Values estimated by a neural network for real and hypothetical materials (not first-principles results).

We ran ML-r²SCAN on Zr3C in Cmmm and found that its formation enthalpy is -0.47 eV/atom. When melt-quenched amorphous Al<sub>28.2</sub>Si<sub>11</sub>O<sub>54.2</sub>N<sub>6.7</sub> is calculated with ML-r²SCAN (remark: a learned potential made the glass), the estimated E<sub>g</sub> (with band tails) is 3.66 eV. When Ti3V3Ga3Mo18Ir in Cmcm is calculated with ML-r²SCAN, the estimated band gap E<sub>g</sub> is 0.00 eV. We ran ML-r2SCAN+rVV10 with HSE06 band edges on Fm-3m HgF<sub>2</sub>(111)/P-3m1 CaMg<sub>2</sub>N<sub>2</sub>(0001) and found that its valence band offset E<sub>v</sub>(HgF<sub>2</sub>) − E<sub>v</sub>(CaMg<sub>2</sub>N<sub>2</sub>) is -2.13 eV.